Estimated by a model fitted to DFT

ML-estimated HSE06 run on rutile GeO2 (P42/mnm), substitutional Ga on the O site with H at an interstitial site as its nearest neighbour (remark: shallow levels aren't counted) finished: ε(+2/+1) − E_V = 1.89 eV